These calculated values have been blurred a little, so none is exact

Q: What does approximate HSE06 give for C substituting for O adjacent to C substituting for O in o-HfO2 (space group Pca21) (remark: C_O–C_O(+4) may not be converged; a level of C_O–C_O may be missing)?
A: The thermodynamic charge transition level (+4/+2) from the valence band is 2.85 eV.